## ScGeTaN4 (#76)
ML-r²SCAN results
estimated band gap E_g: 0.50 eV

## ZrNCl monolayer/Co(10-10)
ML-r2SCAN+rVV10 with HSE06 band edges results
remark: this method failed a lab check
n-type SBH: 0.12 eV

## Ag2HgGeS4 (#82)
ML-r²SCAN results
isotopically pure average lattice thermal conductivity at 300 K (r2SCAN, BTE): 0.316 W m⁻¹ K⁻¹

## Mg5PtAg4(103) surface (#123)
ML-RPBE results
adsorption energy of atomic hydrogen at the GGA-RPBE level: -0.14 eV